Machine-learning estimates, not calculations

At the estimated HSE06 level, the F_i-N_i pair in monoclinic HfO2 (remark: shallow levels aren't counted) shows a +3/+2 level below the conduction band minimum of 5.31 eV.

At the estimated HSE06 level, a single Zn atom replacing Ga and a single Hf atom replacing Ga side by side in crystalline InGaZnO4, with Ga and Zn ordered in rows shows a complex binding energy for total charge +1 of 0.16 eV.

According to ML-estimated HSE06, the 1NN complex of one Si atom in place of a host Be atom with the Fe_i defect in wurtzite BeO (P63mc) has a binding energy (positive if they attract) (Fermi level at the valence band's top) of -3.53 eV.

According to ML-estimated HSE06, a W_Mo substitution beside a Ba_Mo substitution in 2H-MoS2 (P63/mmc) (remark: shallow levels aren't counted) has a ε(-1/-2) referenced to the valence band edge of 0.79 eV.